crystal  method  remark  result
glassy silicon strontium tantalum oxynitride (Si0.74Sr0.22Ta0.04O1.035N0.51)  ML-hybrid DFT (HSE06)  a learned potential made the glass  estimated energy gap including band tails 4.09 eV
glassy Y0.49Al0.37Si0.09Sc0.05Ox  ML-hybrid DFT (HSE06)  a learned potential made the glass  estimated energy gap including band tails 5.27 eV
amorphous As80La20 oxide  ML-hybrid DFT (HSE06)  a learned potential made the glass  estimated energy gap including band tails 4.62 eV
amorphous S41Si15Se44  ML-hybrid DFT (HSE06)  a learned potential made the glass  estimated band gap (tail states excluded) 2.80 eV
glassy GaScAlOx (Ga:Sc:Al = 68:25:7)  ML-hybrid DFT (HSE06)  a learned potential made the glass  estimated energy gap including band tails 4.48 eV
amorphous As56Sc25Mg19 oxide  ML-hybrid DFT (HSE06)  a learned potential made the glass  estimated energy gap including band tails 4.79 eV
glassy Se0.57Sb0.17As0.16Te0.1  ML-hybrid DFT (HSE06)  a learned potential made the glass  estimated band gap (tail states excluded) 1.71 eV
glassy Te0.57As0.3Se0.1Sb0.03  ML-r2SCAN+D3  a learned potential made the glass  estimated band gap (tail states excluded) 1.02 eV
amorphous Ge12Mg7Te72S9  ML-r2SCAN+D3  a learned potential made the glass  estimated band gap (tail states excluded) 1.06 eV
glassy silicon aluminum yttrium titanium oxynitride (Si0.59Al0.32Y0.05Ti0.04O1.656N0.106)  ML-hybrid DFT (HSE06)  a learned potential made the glass  estimated energy gap including band tails 4.29 eV
glassy Mg0.63Al0.24Si0.13Ox  ML-hybrid DFT (HSE06)  a learned potential made the glass  estimated energy gap including band tails 4.78 eV
amorphous Si82Ta12Sc6 oxynitride with 22% N  ML-hybrid DFT (HSE06)  a learned potential made the glass  estimated energy gap including band tails 3.85 eV
glassy S0.82Si0.09Se0.09  ML-hybrid DFT (HSE06)  a learned potential made the glass  estimated band gap (tail states excluded) 3.22 eV
amorphous Ge17Ga25Si58  ML-r2SCAN+D3  a learned potential made the glass  estimated band gap (tail states excluded) 1.72 eV
glassy Mg0.46Si0.38Ta0.16Ox  ML-DFT (r2SCAN)  a learned potential made the glass  estimated energy gap including band tails 4.11 eV
amorphous Ta59Al41 oxide  ML-DFT (r2SCAN)  a learned potential made the glass  estimated energy gap including band tails 3.72 eV
amorphous Si50Sc40Ti7Ta3 oxynitride with 13% N  ML-DFT (r2SCAN)  a learned potential made the glass  estimated energy gap including band tails 2.89 eV
glassy Sb0.44S0.37As0.19  ML-hybrid DFT (HSE06)  a learned potential made the glass  estimated band gap (tail states excluded) 1.66 eV
glassy germanium aluminum oxynitride (Ge0.64Al0.36O1.346N0.316)  ML-hybrid DFT (HSE06)  a learned potential made the glass  estimated energy gap including band tails 3.87 eV
glassy Al0.49Si0.24Y0.17Ti0.1Ox  ML-hybrid DFT (HSE06)  a learned potential made the glass  estimated energy gap including band tails 4.70 eV
glassy silicon tantalum oxynitride (Si0.65Ta0.35O1.664N0.341)  ML-DFT (r2SCAN)  a learned potential made the glass  estimated energy gap including band tails 2.75 eV
amorphous As35Sb7Se27S31  ML-hybrid DFT (HSE06)  a learned potential made the glass  estimated band gap (tail states excluded) 2.28 eV
glassy Si0.77Sc0.23Ox  ML-hybrid DFT (HSE06)  a learned potential made the glass  estimated energy gap including band tails 5.72 eV
glassy aluminum tantalum oxynitride (Al0.96Ta0.04O1.258N0.188)  ML-DFT (r2SCAN)  a learned potential made the glass  estimated energy gap including band tails 3.42 eV
glassy Si0.67Y0.33Ox  ML-DFT (r2SCAN)  a learned potential made the glass  estimated energy gap including band tails 4.72 eV
glassy Mg0.8Y0.2Ox  ML-DFT (r2SCAN)  a learned potential made the glass  estimated energy gap including band tails 3.52 eV
amorphous Al45Si31La18Y6 oxide  ML-DFT (r2SCAN)  a learned potential made the glass  estimated energy gap including band tails 4.35 eV
glassy gallium yttrium oxynitride (Ga0.65Y0.35O0.846N0.436)  ML-DFT (r2SCAN)  a learned potential made the glass  estimated energy gap including band tails 2.68 eV
glassy aluminum titanium scandium oxynitride (Al0.89Ti0.06Sc0.05O1.113N0.278)  ML-hybrid DFT (HSE06)  a learned potential made the glass  estimated energy gap including band tails 3.73 eV
amorphous As87Ce13 oxide  ML-DFT (r2SCAN)  a learned potential made the glass  estimated energy gap including band tails 2.72 eV
glassy S0.72As0.19Si0.09  ML-hybrid DFT (HSE06)  a learned potential made the glass  estimated band gap (tail states excluded) 3.04 eV
glassy S0.54As0.26Ge0.13Ga0.07  ML-hybrid DFT (HSE06)  a learned potential made the glass  estimated band gap (tail states excluded) 2.47 eV